At the ML-r²SCAN with HSE06 band edges level, a Te vacancy in In1 Se3 Te1 Tl3 [Cm, monoclinic] (growth conditions giving the lowest defect formation energy) (remark: further charges may be stable) shows a defect formation enthalpy with the Fermi energy at midgap of 0.9 eV.
At the ML model of the study of a defect (r²SCAN, against HSE06's band edges, with one trapped carrier's self-interaction removed) level, an interstitial Cl atom in Cr1 Li8 O6 [P6_3cm, hexagonal] (remark: further charges may be stable) shows a mid-gap defect formation energy in the most favourable chemical-potential limit of 3.1 eV.
At the ML-r²SCAN with HSE06 band edges level, an interstitial H atom in Ca6 Ga1 N5 [P6_3/mcm, hexagonal] (growth conditions giving the lowest defect formation energy) (remark: further charges may be stable) shows a defect formation enthalpy with the Fermi energy at midgap of -0.4 eV.
At the ML-r²SCAN+rVV10 with HSE06 band edges level, P on As's site in Zn3Ge2As3P [P21/m] (in the growth that favours it most) (remark: further charges may be stable) shows a defect formation enthalpy with the Fermi energy at midgap of 0.0 eV.